amorphous SiAlCaOxNy (Si:Al:Ca = 50:33:17, O:N = 80:20) / ML-r2SCAN with HSE06's shift (remark: a learned potential made the glass; this method failed a lab check) / estimated Tauc gap 5.62 eV
amorphous LaHfYOxNy (La:Hf:Y = 40:39:21, O:N = 63:37) / ML-r2SCAN with HSE06's shift (remark: a learned potential made the glass; this method failed a lab check) / estimated Tauc gap 3.30 eV
amorphous W₀.₇₉Al₀.₁₁Zr₀.₁O₂.₇₃₅ / ML-r2SCAN with HSE06's shift (remark: a learned potential made the glass; this method failed a lab check) / estimated Tauc gap 4.11 eV
amorphous Sb₀.₁₈Te₀.₅₁Se₀.₃₁ / ML-r2SCAN with HSE06's shift (remark: a learned potential made the glass; this method failed a lab check) / estimated Tauc gap 0.67 eV
amorphous Lu₀.₂₅As₀.₁₅Te₀.₆ / ML-r2SCAN with HSE06's shift (remark: a learned potential made the glass; this method failed a lab check) / estimated Tauc gap 1.17 eV
amorphous SiLaBOxNy (Si:La:B = 57:36:7, O:N = 72:28) / ML-r2SCAN with HSE06's shift (remark: a learned potential made the glass; this method failed a lab check) / estimated Tauc gap 4.75 eV
amorphous Ge₀.₂₃Te₀.₂₃Se₀.₅₄ / ML-r2SCAN with HSE06's shift (remark: a learned potential made the glass; this method failed a lab check) / estimated Tauc gap 1.26 eV
amorphous SiGeOxNy (Si:Ge = 80:20, O:N = 93:7) / ML-r2SCAN with HSE06's shift (remark: a learned potential made the glass; this method failed a lab check) / estimated Tauc gap 5.52 eV
amorphous Al41Ge36Mo23 oxide / ML-r2SCAN with HSE06's shift (remark: a learned potential made the glass; this method failed a lab check) / estimated Tauc gap 4.24 eV
amorphous Zr₀.₃₇Nb₀.₃₄Bi₀.₂₉O₂.₀₂₅ / ML-r2SCAN with HSE06's shift (remark: a learned potential made the glass; this method failed a lab check) / estimated Tauc gap 3.92 eV
amorphous Ge–Sb–S (40 at.% Ge, 10 at.% Sb and 50 at.% S) / ML-r2SCAN with HSE06's shift (remark: a learned potential made the glass; this method failed a lab check) / estimated Tauc gap 0.97 eV
amorphous Ge–Te–Se (20 at.% Ge, 50 at.% Te and 30 at.% Se) / ML-r2SCAN with HSE06's shift (remark: a learned potential made the glass; this method failed a lab check) / estimated Tauc gap 0.88 eV
amorphous Si76B24 oxynitride with 81% N / ML-r2SCAN with HSE06's shift (remark: a learned potential made the glass; this method failed a lab check) / estimated Tauc gap 4.53 eV
amorphous As₀.₄₃Te₀.₂₅Se₀.₃₂ / ML-r2SCAN with HSE06's shift (remark: a learned potential made the glass; this method failed a lab check) / estimated Tauc gap 1.04 eV
amorphous Zr₀.₀₆As₀.₀₅Te₀.₁₃S₀.₇₆ / ML-r2SCAN with HSE06's shift (remark: a learned potential made the glass; this method failed a lab check) / estimated Tauc gap 1.41 eV
amorphous Si54Co33P13 oxide / ML-r2SCAN with HSE06's shift (remark: a learned potential made the glass; this method failed a lab check) / estimated Tauc gap 4.60 eV
amorphous In₀.₇₁Ga₀.₂₁Zr₀.₀₈O₁.₅₄ / ML-r2SCAN with HSE06's shift (remark: a learned potential made the glass; this method failed a lab check) / estimated Tauc gap 2.48 eV
amorphous Hf₀.₅₅Zr₀.₂₄Si₀.₁₆Ta₀.₀₅O₂.₀₂₅ / ML-r2SCAN with HSE06's shift (remark: a learned potential made the glass; this method failed a lab check) / estimated Tauc gap 5.27 eV
a-MgO-SiO$_{2}$-Al$_{2}$O$_{3}$ (23.6 mol% SiO$_{2}$ and 12.4 mol% Al$_{2}$O$_{3}$, balance MgO) / ML-r2SCAN with HSE06's shift (remark: a learned potential made the glass; this method failed a lab check) / estimated Tauc gap 5.17 eV
amorphous Sc₀.₇₄Hf₀.₂₆O₁.₆₃ / ML-r2SCAN with HSE06's shift (remark: a learned potential made the glass; this method failed a lab check) / estimated Tauc gap 5.42 eV
amorphous As₀.₂Se₀.₃₁S₀.₄₉ / ML-r2SCAN with HSE06's shift (remark: a learned potential made the glass; this method failed a lab check) / estimated Tauc gap 1.85 eV
amorphous Si₀.₆₃Al₀.₁₇Ge₀.₁₄Bi₀.₀₆O₁.₈₈₅ / ML-r2SCAN with HSE06's shift (remark: a learned potential made the glass; this method failed a lab check) / estimated Tauc gap 5.49 eV
amorphous Zr₀.₅₂Ti₀.₂₃Sr₀.₁₅Hf₀.₁O₁.₈₅ / ML-r2SCAN with HSE06's shift (remark: a learned potential made the glass; this method failed a lab check) / estimated Tauc gap 4.53 eV
amorphous Al67Te18Zr15 oxide / ML-r2SCAN with HSE06's shift (remark: a learned potential made the glass; this method failed a lab check) / estimated Tauc gap 4.46 eV
amorphous In₀.₈₂Mg₀.₁₂Al₀.₀₆O₁.₄₄ / ML-r2SCAN with HSE06's shift (remark: a learned potential made the glass; this method failed a lab check) / estimated Tauc gap 2.20 eV
amorphous Ti₀.₄Te₀.₃₆Al₀.₁₃W₀.₁₁O₂.₀₄₅ / ML-r2SCAN with HSE06's shift (remark: a learned potential made the glass; this method failed a lab check) / estimated Tauc gap 3.76 eV
amorphous Ta₀.₅₃B₀.₃₆Ge₀.₁₁O₂.₀₈₅ / ML-r2SCAN with HSE06's shift (remark: a learned potential made the glass; this method failed a lab check) / estimated Tauc gap 4.94 eV
amorphous As₀.₁₉Sb₀.₁₅Se₀.₁₈S₀.₄₈ / ML-r2SCAN with HSE06's shift (remark: a learned potential made the glass; this method failed a lab check) / estimated Tauc gap 1.74 eV
amorphous In36Ge14Te27Se23 / ML-r2SCAN with HSE06's shift (remark: a learned potential made the glass; this method failed a lab check) / estimated Tauc gap 0.60 eV
amorphous La45Mo41Y14 oxide / ML-r2SCAN with HSE06's shift (remark: a learned potential made the glass; this method failed a lab check) / estimated Tauc gap 4.26 eV
amorphous Sn₀.₅Zn₀.₁₉Ge₀.₁₆Si₀.₁₅O₁.₈₁ / ML-r2SCAN with HSE06's shift (remark: a learned potential made the glass; this method failed a lab check) / estimated Tauc gap 2.81 eV
amorphous ZrCaOxNy (Zr:Ca = 73:27, O:N = 89:11) / ML-r2SCAN with HSE06's shift (remark: a learned potential made the glass; this method failed a lab check) / estimated Tauc gap 4.02 eV